In place of calculations or measurements, all entries below give a machine-learned model's estimate of what the named method would yield. Some random noise has been added.

[ML-hybrid DFT (HSE06)] The binding energy (neutral defects, isolated defects minus complex) for Mg on Si's site next to interstitial Zn in zinc-blende SiGe (F-43m, an ordered alloy) is 2.1 eV.
The ML-hybrid DFT (HSE06) data give the Eb (positive = bound) for neutral pair from neutral constituents for the complex formed by a substitutional niobium dopant and a substitutional bismuth dopant (Nb_Ge–Bi_Ge) in diamond-cubic germanium as about 0.9 eV.
[ML-hybrid DFT (HSE06)] The incremental interstitial binding energy for the dopant-decorated vacancy Al3V in diamond cubic Si (Fd-3m) with Ru at an interstitial site attached (remark: all defects neutral) is 3.0 eV.
Result for the dopant-decorated vacancy SnAl3V in Si-I, ML-hybrid DFT (HSE06) level, full dissociation energy (cost of separating the cluster into a vacancy and individual dopants, all neutral): 4.31 eV.
